Neither calculated nor measured, every value below is a machine-learned model's estimate of what the named method would find. Some random noise has been added.

The interfacial dopant segregation energy obtained with ML-estimated r2SCAN for the Pd interstitial at an interface site in the Cd (hcp)/Si(001) stack (remark: an idealized interface) is -2.1 eV.
We report the ML-estimated HSE06 binding energy (neutral pair relative to its separate neutral parts, positive if bound) for Br substituting for Si and the Cr interstitial in adjacent positions in the SiGe, ordered as zinc blende (the real alloy is random) lattice as 1.48 eV.
If you need the interface segregation energy for an extra W atom between lattice sites at the interface of Si(001) with an overlayer of YSe (remark: an idealized interface), ML-estimated r2SCAN gives about -0.55 eV.
Density functional theory with ML-estimated HSE06 puts the defect-defect binding energy for substitutional Ag on the B site directly beside H at a site normally held by As in zinc-blende BAs (remark: all defects neutral) at 2.96 eV.
Using ML-estimated HSE06, we find that the binding energy (neutral pair relative to its separate neutral parts, positive if bound) for the nearest-neighbour pair of interstitial Cl and substitutional Se on the O site in TiO2 (P42/mnm) is 1.3 eV.
The value we adopt for the ML-estimated HSE06 total cluster binding energy of the In2SeV cluster in silicon (remark: all defects neutral) is 6.3 eV.
The table lists the ML-estimated r2SCAN+rVV10 relaxed adhesion energy (work per area to split the interface, minimized over which surface keeps the impurity) for the Rh(001)-on-delafossite-type PtCoO2(01-12) interface carrying 5.8 atoms/nm² of F (remark: this method has passed no lab check, and failed one on pairs that react) as 1.7 J/m2.
Turning to the first-neighbour pair formed by F at a site normally held by O and F substituting for O in β-Ga2O3, the ML-estimated HSE06 neutral binding energy (referenced to the two isolated neutral defects, positive if pairing is favoured) amounts to -0.2 eV.
The entry for Cu(001) deposited over 12.9 Mg atoms per square nanometre on CoSi(110) (FeSi structure) (remark: not checked against measurements) records the ML-estimated r2SCAN impurity-modified work of separation as 2.4 J/m2.
Within the ML-estimated HSE06 approximation, the association energy (energy released on pairing, with all species neutral) for the first-neighbour pair formed by an interstitial Al atom and substitutional P on the O site in litharge-type SnO takes the value about 0.7 eV.
The binding energy (drop in energy from two distant neutral defects to one neutral pair) obtained with ML-estimated HSE06 for the 1NN complex of the Re-on-Si substitution with the In-on-Ge substitution in SiGe, ordered as zinc blende (the real alloy is random) is -0.1 eV.
What does ML-estimated r2SCAN give for the segregation energy (energy change on moving the dopant from inside the semiconductor to its most stable interface site) of a single N interstitial at the SiGe(110) face beneath a layer of SrSi (remark: an idealized interface)? about -2.07 eV.
Modelling interstitial Li at the boundary between Ge(111) and a film of TaSi2 (remark: an idealized interface) with ML-estimated r2SCAN, one finds that the dopant segregation energy (positive if the dopant prefers the semiconductor interior to every interface site) is about -0.2 eV.
Method: ML-estimated r2SCAN; property: relaxed work of separation (cost per unit area of detaching the film, with the impurity on the more favourable face); structure: Rh(111) deposited over an amount of H equivalent to 0.82 ML on SiO2(111) (α-cristobalite structure) (remark: not checked against measurements); value: about 0.13 J/m².
At the ML-estimated HSE06 level, the neutral-interstitial binding energy for the O interstitial bound to a vacancy decorated with one Mg on adjacent substitutional sites in Si (Fd-3m) is 2.2 eV.
